Approximate values: calculated results with some random noise added.

Density functional theory with approximate r2SCAN puts the free energy of segregation to grain boundaries for Zn-doped Au at 450 K at about -0.11 eV.
According to approximate r2SCAN, the free energy of segregation to grain boundaries for Tl in Ag at 900 K equals about -0.08 eV.
If you need the free energy of segregation to grain boundaries for vanadium in Ru at 800 K, approximate r2SCAN gives -0.29 eV.
The approximate r2SCAN functional places the free energy of segregation to grain boundaries for vanadium-doped Ir at 850 K at 0.0 eV.
The entry for Mg-doped Ag at 750 K records the approximate r2SCAN free energy of segregation to grain boundaries as 0.0 eV.
At the approximate r2SCAN level, the free energy of segregation to grain boundaries for C-doped Cu at 700 K is about -0.7 eV.
The value we adopt for the approximate r2SCAN free energy of segregation to grain boundaries of Ca-doped Ti at 500 K is about -0.37 eV.
Approximate r2SCAN puts the free energy of segregation to grain boundaries for Sb-doped W at 400 K at -1.95 eV.
The approximate r2SCAN result for the free energy of segregation to grain boundaries of Nb-doped Mo at 500 K is about 0.17 eV.
For a system consisting of Tl-doped W at 900 K, the approximate r2SCAN free energy of segregation to grain boundaries is about -1.73 eV.
Approximate r2SCAN | Y in Ru at 700 K | free energy of segregation to grain boundaries | -0.80 eV
The value we adopt for the approximate r2SCAN free energy of segregation to grain boundaries of Rh-doped Co at 700 K is about -0.17 eV.
In the case of Te in Ir at 450 K, the free energy of segregation to grain boundaries from approximate r2SCAN is about -1.54 eV.
For reference, the approximate r2SCAN free energy of segregation to grain boundaries for Si-doped Ag at 550 K is -0.45 eV.
For Li-doped Co at 450 K, we find the approximate r2SCAN free energy of segregation to grain boundaries to be about -0.33 eV.
We consider F-doped Pt at 600 K, for which the approximate r2SCAN free energy of segregation to grain boundaries is -0.6 eV.
Note on O in Mo at 900 K: free energy of segregation to grain boundaries with approximate r2SCAN is -2.81 eV.
